Estimated by a model fitted to DFT

Calculations on Fe on Ga's site next to Nb on Ga's site in wurtzite GaN in P63mc with surrogate HSE06 yield an association energy ((Fe_{Ga}-Nb_{Ga})•• from Fe_{Ga}× + Nb_{Ga}••, positive means attraction) of 0.12 eV.
Calculations on interstitial Cl next to interstitial K in diamond cubic Si in Fd-3m with estimated HSE06 (remark: shallow levels aren't counted) yield a transition level ε(+/0) measured from the VBM of 0.91 eV.
Calculations on diffusion of interstitial tungsten in ordered zinc-blende InGaAs₂ (2+ charge state) with ML-HSE06 yield a migration barrier of 1.06 eV.
With ML-estimated HSE06, we obtain for Be on Hf's site next to Si on Hf's site in HfO2 in Pca21 (remark: shallow levels aren't counted) a transition level ε(0/2−) measured from the VBM of 1.65 eV.
With ML-predicted HSE06, we obtain for a titanium dopant on a zinc site complexed with a silicon dopant on a selenium site in zinc-blende ZnSe in F4̄3m an association energy (neutral pair from neutral constituents, positive means attraction) of 2.18 eV.
With ML-estimated HSE06, we obtain for a potassium dopant on a gallium site complexed with a chlorine dopant on a phosphorus site in cubic GaP (remark: shallow levels aren't counted) a transition level ε(−/2−) measured from the VBM of 2.18 eV.
With ML-estimated r2SCAN, we obtain for diffusion of interstitial germanium in zinc-blende GaAs (2- charge state) a migration barrier of 1.02 eV.
With ML-estimated HSE06, we obtain for a native oxygen interstitial complexed with a fluorine dopant on an oxygen site in low quartz (SiO₂) an association energy (E_F at the CBM, positive means attraction) of 0.29 eV.
Calculations on oxygen in an interstitial position complexed with lithium in an interstitial position in diamond-cubic Ge with ML-estimated HSE06 yield an association energy ((Liᵢ-Oᵢ)• from Liᵢ• + Oᵢ×, positive means attraction) of 0.38 eV.
With surrogate HSE06, we obtain for a nitrogen dopant on an oxygen site complexed with a lanthanum dopant on a titanium site in anatase TiO₂ (remark: shallow levels aren't counted) a transition level ε(6+/4+) measured from the VBM of 1.61 eV.
Calculations on potassium in an interstitial position complexed with a sodium dopant on a magnesium site in rock-salt MgO with surrogate HSE06 yield an association energy ((Na_{Mg}-Kᵢ)• from Na_{Mg}× + Kᵢ•, positive means attraction) of 0.26 eV.
Calculations on substitutional magnesium complexed with substitutional iodine in C in Fd3̄m with ML-HSE06 yield an association energy ((I_{C}-Mg_{C})••• from I_{C}••• + Mg_{C}×, positive means attraction) of 4.42 eV.
Calculations on a nitrogen dopant on an oxygen site complexed with a carbon dopant on an indium site in bixbyite In₂O₃ in Ia3̄ with estimated HSE06 yield an association energy (Fermi level at the host's own trapped hole's level, positive means attraction) of 0.97 eV.
With estimated HSE06, we obtain for a tellurium dopant on a nitrogen site complexed with a tin dopant on an aluminum site in w-AlN (remark: shallow levels aren't counted) a transition level ε(2+/0) measured from the VBM of 3.56 eV.
Calculations on a carbon dopant on an oxygen site complexed with a silver dopant on a beryllium site in wurtzite BeO with ML-estimated HSE06 (remark: shallow levels aren't counted) yield a transition level ε(2−/3−) measured from the VBM of 5.72 eV.
With surrogate HSE06, we obtain for nickel in an interstitial position complexed with a phosphorus dopant on a carbon site in 4H-SiC an association energy (E_F at midgap, positive means attraction) of 0.16 eV.